Calculated results with some random noise added

Crystal  Space group  Case  Method  Remark  Result
diamond-cubic Ge  Fd-3m  Sb-on-Ge substitution and the P_Ge substitutional defect side by side  approximate HSE06  -  Fermi-level-dependent binding energy at the conduction band's bottom 0.12 eV
monoclinic HfO2  P21/c  one F atom in place of a host O atom and one Y atom in place of a host Hf atom on neighbouring sites  approximate HSE06  -  binding energy of the complex formed via F_O(+1) + Y_Hf(0) → F_O–Y_Hf(+1) -0.01 eV
β-Si3N4  -  O occupying one N site next to the H interstitial  approximate HSE06  the host may rearrange around O_N–H_i(0)  transition level for 0/-2 relative to the VBM 5.22 eV
4H-SiC  -  Mg at a site normally held by Si and N at a site normally held by C on neighbouring sites  approximate HSE06  -  fixed-charge binding energy (q = -1) 2.08 eV
tetragonal SrTiO3  I4/mcm  Mg substituting for Ti as a nearest neighbour of Al occupying one Ti site  approximate HSE06  sensitive to the host's soft mode; the perfect host can distort, which the reference lacks  ε(-1/-3) above the valence band maximum 1.52 eV
Hf0.5Zr0.5O2 in hafnia's polar orthorhombic form, with Hf and Zr in alternate (001) planes  -  tantalum atom occupying a hafnium site next to the oxygen vacancy  approximate HSE06  -  binding energy at E_F = mid-gap -0.03 eV
BN  F-43m  O_N-S_N pair  approximate HSE06  -  defect-pair binding energy for O_N(+1) + S_N(+1) → O_N–S_N(+2) -1.15 eV
zinc-blende AlAs  F-43m  complex of Si substituting for Al and a vacancy on the As site  approximate HSE06  Si_Al–v_As(-2) can rearrange into a lower defect; Si_Al–v_As can rearrange into a lower defect; at or just beyond a band edge in HSE06  thermodynamic -1/-2 level above the valence band 1.73 eV
α-Al2O3  -  Ge at a site normally held by Al next to the Mg_Al substitutional defect  approximate HSE06  -  reaction energy gain for Ge_Al(+1) + Mg_Al(0) → Ge_Al–Mg_Al(+1) 0.06 eV
BeO  P63mc  migration of interstitial Pd, wurtzite, charge +2  approximate HSE06  -  migration barrier (in all three dimensions) 1.1 eV
HfSiO4  I41/amd  nearest-neighbor pair of a F_O substitution and B replacing a Si atom  approximate HSE06  -  binding energy (positive if they attract) (Fermi level at the valence band's top) 0.38 eV
zinc-blende SiGe  -  Sn on Ge's site next to interstitial H, an ordered alloy  approximate HSE06  Sn_Ge(0) can rearrange into a lower defect  binding energy of the neutral pair 0.11 eV
monoclinic ZrO2  -  -1 state of Sb interstitial  approximate r2SCAN  -  rate-limiting migration barrier (within the (1 0 0) plane) 1.94 eV
YOF  -  Li_i in charge state +1, rhombohedral  approximate r2SCAN  The lowest form's or the saddle's largest moves, in the smaller cell and then in HSE06, add up to over 0.8 Å, so HSE06's value is less sure  diffusion barrier (within the (0 0 1) plane) 1.41 eV
Ga2O3  C2/m  Ta(i) in charge state +3, β-phase  approximate r2SCAN  In r2SCAN a form with the displaced host atom further from the guest, or the host further rearranged, lies up to 0.5 eV below the lowest compact form  hopping barrier for long-range diffusion (along [0 0 1]) 1.26 eV
zinc-blende InP  -  C on P's site next to a vacancy of In  approximate HSE06  C_P–v_In(+1) can rearrange into a lower defect; C_P–v_In can rearrange into a lower defect; v_In(0) can rearrange into a lower defect; the host may rearrange around v_In(0); v_In can rearrange into a lower defect  binding energy (positive if they attract) (C_P(-1) + v_In(0) + 2 h⁺ → C_P–v_In(+1)) 2.55 eV
wurtzite GaN  P63mc  Mn_Ga-V_Ga complex  approximate HSE06  -  complex binding energy for total charge +1 0.96 eV
hexagonal La2O3  -  vacancy of O next to interstitial H  approximate HSE06  -  binding energy (attraction positive) for v_O(-2) + H_i(-1) → v_O–H_i(-3) -0.15 eV
TiO2  -  interstitial As atom, q = +5, rutile  approximate r2SCAN  The test that the top is a first-order saddle didn't settle  hopping barrier for long-range diffusion (along [0 0 1]) 0.54 eV
bixbyite In2O3  Ia-3  V_In defect and Ga substituting for In on neighbouring sites  approximate HSE06  Ga_In–v_In(+2) can rearrange into a lower defect; the host may rearrange around Ga_In–v_In(+2); v_In(+2) can rearrange into a lower defect; the host may rearrange around v_In(+2)  energy lowering upon pairing, Ga_In(0) + v_In(+2) → Ga_In–v_In(+2) 0.14 eV
cuprite Cu2O  -  Mg_Cu substitution beside magnesium on the copper site  approximate HSE06  the host may rearrange around Mg_Cu–Mg_Cu(0)  binding energy of the complex formed via Mg_Cu(0) + Mg_Cu(0) → Mg_Cu–Mg_Cu(0) 1.41 eV
wurtzite ZnO  P63mc  nitrogen on the oxygen site beside an aluminum atom occupying a zinc site  approximate HSE06  -  transition level for +1/0 relative to the VBM 0.31 eV
bulk 2H-WSe2  -  vacancy of Se next to a vacancy of Se  approximate HSE06  -  energy lowering upon pairing, v_Se(0) + v_Se(0) → v_Se–v_Se(0) 0.99 eV
Si  Fd-3m  mobile interstitial Ge with charge +2, diamond-cubic  approximate HSE06  In r2SCAN, at the highest saddle, a mostly empty level lies below the host's valence edge, so the defect may not quite hold this charge there  rate-limiting migration barrier (in all three dimensions) 1.46 eV
rhombohedral LaAlO3  -  Na_i(+1)  approximate HSE06  -  long-range migration barrier (in all three dimensions) 1.17 eV
CdTe  F-43m  Cl on Te moving with a neighbouring V_Te, q = +3, zinc-blende  approximate r2SCAN  The guest and the vacancy have formal charges of one sign, so they may repel, and be kept together only by the definition; The lowest form's or the saddle's largest moves, in the smaller cell and then in HSE06, add up to over 0.8 Å, so HSE06's value is less sure  migration barrier (in all three dimensions) 0.95 eV
GeO2  -  S_O–V_O pair in charge state +2, α-quartz  approximate r2SCAN  -  rate-limiting migration barrier (along [0 0 1]) 2.28 eV
MgO  Fm-3m  single N atom replacing O as a nearest neighbour of F at a site normally held by O  approximate HSE06  -  binding energy for F_O(+1) + N_O(0) → F_O–N_O(+1) 0.16 eV
rutile SnO2  -  N_O-V_O pair  approximate HSE06  at or just beyond a band edge in HSE06  E(+1/-1) − E_VBM 3.15 eV
zinc-blende GaAs  -  B_Ga-C_As complex  approximate HSE06  -  complex binding energy for total charge -1 -0.22 eV
C  Fd-3m  P replacing a C atom next to substitutional P on the C sublattice  approximate HSE06  P_C–P_C(-1) has rearranged away from the named sites; the host may rearrange around P_C–P_C(-1)  binding energy (positive if they attract) (P_C(0) + P_C(0) + e⁻ → P_C–P_C(-1)) 2.95 eV
InGaAs2  P-4m2  migration of interstitial S, ordered zinc-blende, charge 0  approximate HSE06  -  diffusion barrier (within the (0 0 1) plane) 0.55 eV